# Values estimated by a neural network for possibly hypothetical materials (not first-principles results)

1. tetragonal Ba2Lu2HgW3Se3O12 (I-42m, no. 121): ML-r²SCAN modulus of rigidity 30.4 GPa